Surrogate-model predictions.

CH7N9 (space group P21/c, no. 14) | ML-r2SCAN+rVV10 | hole effective mass 13 m₀
Lu3Sc2Co3Mo2O18 (space group P-6) | ML-r2SCAN | hole effective mass 9 m₀
AuLiF6 (space group R-3, no. 148) | ML-r2SCAN | hole effective mass 5 m₀
AgPO3 (space group C2221, no. 20), carriers: holes | ML-HSE06 with spin-orbit coupling where it matters, averaged at 300 K, over all directions | avg. mh* at the HSE06 level 3 m₀